compound  space group  system  theory  remark  result
monoclinic BaFe$_{2}$NbSc$_{2}$Zn$_{2}$  Pm, No. 6  -  ML-DFT (PBEsol)  -  ρ(300 K) 96 μΩ-cm
amorphous Si65B31Zr4 oxide  -  -  ML-r2SCAN meta-GGA  a learned potential made the glass  total dielectric constant (electronic + ionic) 3.93
Cu  -  dilute Sn impurity  ML-r2SCAN meta-GGA  -  enthalpy of solution from the pure element 0.53 eV
rhombohedral IrF$_{3}$(01$\bar{1}$2)/trigonal BaMg$_{2}$Bi$_{2}$(10$\bar{1}$1) heterojunction  -  -  ML-r2SCAN+rVV10 with HSE06 band edges  -  valence band offset E$_{v}$(IrF$_{3}$) − E$_{v}$(BaMg$_{2}$Bi$_{2}$) -1.35 eV